Estimated by a model fitted to DFT

MoSi2(101) (I4/mmm) grown on SrWO4(101) (I4_1/a) / estimated r2SCAN+rVV10 (remark: this method failed a lab check: work of separation) / work of separation: 0.6 J/m2
RbLuO2(0001) (R-3m) grown on SrZnO2(100) (Pnma) / estimated r2SCAN+rVV10 / work of separation: 0.5 J/m2
ZnSnP2(100) (I-42d) grown on BaCu2O2(001) (I4_1/amd) / estimated r2SCAN+rVV10 / work of separation: 0.8 J/m2
CaMg2N2(10-11) (P-3m1) grown on HfZrO4(101) (P-1) [baddeleyite (-101)] / estimated r2SCAN+rVV10 / work of separation: 1.7 J/m2